Crystal & Method & Result \\
\hline
interface of InxGa1−xP (x = 0.125) with AlxGa1−xAs (x = 0.875) on GaAs(001) & ML-HSE06 + SOC & predicted band gap of Al0.875Ga0.125As 2.0 eV \\
interface of GaAs1−xSbx (x = 0.75) with Ge on GaP0.1875Sb0.8125(001) & ML-HSE06 + SOC & predicted band gap of Ge 0.20 eV \\
interface of Si1−xGex (x = 0.625) with Sn on Si0.75Ge0.25(001) & ML-HSE06 + SOC & predicted band gap of Sn 0.27 eV \\
Zn0.875Cd0.125Se/Zn0.8125Cd0.0625Mg0.125Se on Zn0.875Cd0.125Se(001) & ML-HSE06 + SOC & predicted band gap of Zn0.8125Cd0.0625Mg0.125Se 2.3 eV \\
interface of InxGa1−xAs (x = 0.5) with In0.4375Al0.125Ga0.4375As on InP(001) & ML-HSE06 + SOC & predicted band gap of In0.4375Al0.125Ga0.4375As 0.8 eV \\
CdTe/Hg0.3125Cd0.6875S0.5Te0.5 on CdTe(001) & ML-HSE06 + SOC & predicted band gap of Hg0.3125Cd0.6875S0.5Te0.5 0.58 eV \\
interface of AlxGa1−xN (x = 0.9375) with In0.3125Al0.25Ga0.4375N on In0.0625Al0.9375N(0001) & ML-HSE06 + SOC & predicted band gap of In0.3125Al0.25Ga0.4375N 2.5 eV \\
interface of InxGa1−xAs (x = 0.25) with GaAs1−xPx (x = 0.375) on Ge(110) & ML-HSE06 + SOC & predicted band gap of GaAs0.625P0.375 1.6 eV \\
interface of AlxGa1−xAs (x = 0.25) with AlxGa1−xAs (x = 0.0625) on GaAs(001) & ML-HSE06 + SOC & predicted band gap of Al0.0625Ga0.9375As 1.4 eV \\
interface of In0.3125Al0.625Ga0.0625P with In0.375Ga0.625As0.125P0.875 on GaAs(110) & ML-HSE06 + SOC & predicted band gap of In0.375Ga0.625As0.125P0.875 1.8 eV \\
interface of ZnxCd1−xTe (x = 0.0625) with CdTe on Zn0.125Cd0.875Te(001) & ML-HSE06 + SOC & predicted band gap of CdTe 1.3 eV \\
interface of Si1−xGex (x = 0.90625) with Si1−xGex (x = 0.75) on GaAs(001) & ML-HSE06 + SOC & predicted band gap of Si0.25Ge0.75 0.9 eV \\
interface of InxGa1−xAs (x = 0.3125) with In0.0625Al0.625Ga0.3125As on GaAs(001) & ML-HSE06 + SOC & predicted band gap of In0.0625Al0.625Ga0.3125As 1.9 eV \\
interface of In0.4375Ga0.5625As0.9375Sb0.0625 with InAs1−xPx (x = 0.375) on InP(001) & ML-HSE06 + SOC & predicted band gap of InAs0.625P0.375 0.7 eV \\
interface of AlSb1−xPx (x = 0.6875) with InP on GaAs(001) & ML-HSE06 + SOC & predicted band gap of InP 1.4 eV \\
interface of Si1−xGex (x = 0.65625) with InxAl1−xAs (x = 0.125) on GaAs(001) & ML-HSE06 + SOC & predicted band gap of In0.125Al0.875As 1.8 eV \\
interface of AlAs1−xPx (x = 0.1875) with Ge on GaAs0.875P0.125(001) & ML-HSE06 + SOC & predicted band gap of Ge 0.7 eV \\
interface of Ge with Si1−xGex (x = 0.5) on Si0.75Ge0.25(001) & ML-HSE06 + SOC & predicted band gap of Si0.5Ge0.5 0.9 eV \\
interface of In0.4375Ga0.5625P0.3125Sb0.6875 with MgS1−xTex (x = 0.5625) on InP(110) & ML-HSE06 + SOC & predicted band gap of MgS0.4375Te0.5625 2.6 eV \\
interface of InxGa1−xSb (x = 0.0625) with InxGa1−xSb (x = 0.125) on InP(110) & ML-HSE06 + SOC & predicted band gap of In0.125Ga0.875Sb 0.44 eV \\
interface of InxAl1−xAs (x = 0.1875) with AlxGa1−xAs (x = 0.6875) on AlP0.875Sb0.125(110) & ML-HSE06 + SOC & predicted band gap of Al0.6875Ga0.3125As 1.7 eV \\
Mg0.0625Cd0.0625Zn0.875O/In0.125Al0.375Ga0.5N on GaN(0001) & ML-HSE06 + SOC & predicted band gap of In0.125Al0.375Ga0.5N 3.1 eV \\
interface of In0.5Ga0.5As0.9375Sb0.0625 with ZnxMg1−xTe (x = 0.875) on ZnTe(001) & ML-HSE06 + SOC & predicted band gap of Zn0.875Mg0.125Te 2.0 eV \\
interface of InAs1−xPx (x = 0.875) with AlAs1−xSbx (x = 0.5) on InP(001) & ML-HSE06 + SOC & predicted band gap of AlAs0.5Sb0.5 1.6 eV \\
interface of AlP1−xSbx (x = 0.4375) with Al0.75Ga0.25As0.875Sb0.125 on In0.5625Al0.4375P(001) & ML-HSE06 + SOC & predicted band gap of Al0.75Ga0.25As0.875Sb0.125 1.7 eV \\
interface of MgS with Si1−xGex (x = 0.96875) on Si0.25Ge0.75(001) & ML-HSE06 + SOC & predicted band gap of Si0.03125Ge0.96875 0.8 eV \\
interface of ZnxCd1−xSe (x = 0.5625) with Hg0.125Zn0.4375Cd0.0625Mg0.375Se on Zn0.875Cd0.125Se(001) & ML-HSE06 + SOC & predicted band gap of Hg0.125Zn0.4375Cd0.0625Mg0.375Se 2.1 eV \\
interface of In0.125Ga0.875As0.25Sb0.75 with HgxMg1−xSe (x = 0.25) on GaSb(110) & ML-HSE06 + SOC & predicted band gap of Hg0.25Mg0.75Se 2.0 eV \\
interface of AlxGa1−xN (x = 0.625) with InxAl1−xN (x = 0.1875) on AlN(0001) & ML-HSE06 + SOC & predicted band gap of In0.1875Al0.8125N 3.7 eV \\
In0.25Al0.6875Ga0.0625As0.4375P0.5625/ZnSe on Al0.875Ga0.125As(001) & ML-HSE06 + SOC & predicted band gap of ZnSe 2.3 eV \\
interface of In0.625Al0.25Ga0.125As with HgxCd1−xS (x = 0.3125) on GaAs(110) & ML-HSE06 + SOC & predicted band gap of Hg0.3125Cd0.6875S 1.5 eV \\
interface of Si1−xGex (x = 0.78125) with Al0.6875Ga0.3125As0.6875P0.3125 on GaAs(001) & ML-HSE06 + SOC & predicted band gap of Al0.6875Ga0.3125As0.6875P0.3125 1.9 eV \\